formula, symmetry, system, functional, remark, result
cubic BaS (100) with a monoclinic MoO₂ (10-1) overlayer, -, -, ML-r2SCAN+rVV10, this method failed a lab check, W_sep 0.56 J m-2
Zn₂Zr₇O₁₆ (10-17), "R-3, no. 148", from the bulk band edges, ML-r2SCAN, -, ionisation energy 6.97 eV
YBrF, "P6₃mc, no. 186", -, ML-r2SCAN+rVV10, -, predicted energy band gap 0.85 eV
In₀.₇₅Ga₀.₂₅As₀.₆₂₅Sb₀.₃₇₅–Al₀.₇₅Ga₀.₂₅As₀.₄₃₇₅Sb₀.₅₆₂₅ heterointerface on a (001) InAs substrate, -, -, ML-HSE06 + spin-orbit coupling, this method failed a lab check, barrier height for holes going from the first layer to the second layer 0.21 eV
amorphous Si41Ta31Ni28 oxide, -, -, ML-r2SCAN with HSE06's shift, a learned potential made the glass; this method failed a lab check, predicted Tauc-plot optical bandgap 4.97 eV
YPt5, P6/mmm, (11-21) surface, ML-r2SCAN, -, H₂O adsorption energy (r2SCAN) -0.92 eV
Na₃Be₃As₂P, "Cmme, no. 67", -, ML-r2SCAN, -, predicted energy band gap 1.83 eV
LaGe, Cmcm, "Ge migration by the vacancy mechanism, path: the easiest", ML-r2SCAN on a learned potential's paths, -, migration energy 0.85 eV
Cu₂MgSiS₄, "I-42m, no. 121", -, ML-r2SCAN, -, mean κ_lat at 300 K with no phonon–isotope scattering (r2SCAN phonon BTE) 6.1 W/m·K
"RuSb (0001) (P6₃/mmc) with an orthorhombic SrNbO₃ (010) overlayer, lattice match 4", -, -, ML-r2SCAN+rVV10, this method failed a lab check, W_sep 2.64 J m-2
Mg8TaInSn2N4, Fm-3m, -, ML-r2SCAN, -, incompressibility 88 GPa
P solute in Cu at 650 K, -, -, ML-r2SCAN, -, free energy change per solute atom on segregation from the bulk to grain boundaries -0.85 eV
SrGaTaO₅, "C2/c, no. 15", "Cr at the Ta position (CrTa), defect formation energy minimized over growth conditions", ML-r2SCAN with HSE06 band edges, further charges may be stable, defect formation energy E^f for a mid-gap Fermi level 0.96 eV
crystalline RuV gate on amorphous Al₂O₃, -, -, ML-r2SCAN, a learned potential made the glass; this method failed a lab check, effective metal work function 4.37 eV
Sr₂RhPtAl₆, "R-3m, no. 166", -, ML-r2SCAN, -, bare plasma frequency ω_pl 2.76 eV
Ba₃Sr₃Pd₂Pt₂, "R-3m, no. 166", -, ML-r2SCAN, -, bare plasma frequency ω_pl 2.16 eV
Sr₈P₅F, "P1, no. 1", -, ML-r2SCAN, -, mean κ_lat at 300 K with no phonon–isotope scattering (r2SCAN phonon BTE) 1.12 W/m·K
ScTi, Fddd, "Ti and Sc on each other's sites, charge: 0", ML-r2SCAN, -, defect formation energy E_form of a closely spaced antisite pair 0.43 eV
tetragonal SmSF (001)/orthorhombic Ag₂BaSnS₄ (010) heterojunction, -, -, ML-r2SCAN+rVV10 with HSE06 band edges, 4f levels left out, barrier height for holes going from the film to the substrate -1.63 eV
TiIr on an AlSb (001) substrate, -, -, ML-r2SCAN, -, areal energy density of the interface 0.64 J m-2
amorphous Zr₀.₇Hf₀.₃O₁.₂₂N₀.₅₂ deposited on SiGe, -, -, ML-r2SCAN with hybrid band edges, a learned potential made the glass; this method failed a lab check, ΔE_c (barrier for electrons) 1.02 eV
GdAlO₃ (gadolinium orthoaluminate), "R-3c, no. 167", temperature: 300 K, ML-r2SCAN, -, κ_L (isotopically pure) 5.8 W/m·K
amorphous B90In6Si4 oxide, -, -, ML-r2SCAN+rVV10, a learned potential made the glass, gravimetric density 2.21 g/cm3
alpha-sodium tetrahydroaluminate, -, -, ML-r2SCAN, -, effective mass of a hole (m*_h) 2.19 m_e